Surrogate-model predictions

When an Im-3m Ta(100)/Fd-3m LaPt2(111) junction is calculated with surrogate r²SCAN+rVV10, the ideal work of separation is 3.33 J m⁻².

We ran surrogate r²SCAN+rVV10 on Sc(0001) on CaZrO3(001) (orthorhombic perovskite structure) (remark: this method failed a lab check: a work of adhesion's change between two substrates) and found that its ideal work of separation is 2.29 J m⁻².

When a Cmcm ScGe(001)/Pnma MoO3(100) junction is calculated with surrogate r²SCAN+rVV10 (remark: this method failed a lab check: work of separation), the ideal work of separation is 1.67 J m⁻².

We ran surrogate r²SCAN+rVV10 on a P6/mmm TaB2(0001)/Cmcm ZrSi2(010) junction and found that its ideal work of separation is 5.35 J m⁻².